Estimates for ideal, clean interfaces

| formula | functional | remark | result |
|---|---|---|---|
| ThP(100) (Fm-3m)/SrCN2(01-12) (R-3m) | ML-r2SCAN+rVV10 | this method failed a lab check: work of separation | work of separation (WoS) 1.11 J m-2 |
| HfTe2(0001) (P-3m1)/SrZnO2(001) (Pnma) | ML-r2SCAN+rVV10 | this method failed a lab check: work of separation | work of separation (WoS) 0.53 J m-2 |
| Cd(0001) on top of TiAl-terminated Ti3AlN(001) | ML-r2SCAN+rVV10 | this method has passed no lab check, and failed one on pairs that react | interfacial cleavage energy 1.72 J m-2 |
| CuGaO2(01-12) (R-3m)/ZnGa2O4(100) (Fd-3m) | ML-r2SCAN+rVV10 | - | work of separation (WoS) 1.73 J m-2 |
| Fm-3m ThN(111) on Im-3m Mo(100) | ML-r2SCAN+rVV10 | - | work of separation (WoS) 3.85 J m-2 |
| Cd(10-10) (P63/mmc)/BaTiO3(11-20) (R3m) | ML-r2SCAN+rVV10 | this method failed a lab check: work of separation | work of separation (WoS) 0.71 J m-2 |
| Im-3m K(100) on Fm-3m ZrB12(100) | ML-r2SCAN+rVV10 | - | work of separation (WoS) 1.48 J m-2 |
| Ta2N(0001) (P-31m)/ZrNi3(0001) (P63/mmc) | ML-r2SCAN+rVV10 | - | work of separation (WoS) 4.95 J m-2 |
| Pm-3m VIr3(111) on P63/mmc InSe(0001) | ML-r2SCAN+rVV10 | this method failed a lab check: work of separation | work of separation (WoS) 1.07 J m-2 |
| Ni2In3(01-11) (P-3m1)/V3B4(001) (Immm) | ML-r2SCAN+rVV10 | - | work of separation (WoS) 3.8 J m-2 |
| V(110) on top of TiB(101) | ML-r2SCAN+rVV10 | this method has passed no lab check, and failed one on pairs that react | interfacial cleavage energy 5.06 J m-2 |
| P63/mmc Ti2GaN(0001) on Cmcm La3TaO7(110) | ML-r2SCAN+rVV10 | this method failed a lab check: work of separation | work of separation (WoS) 1.71 J m-2 |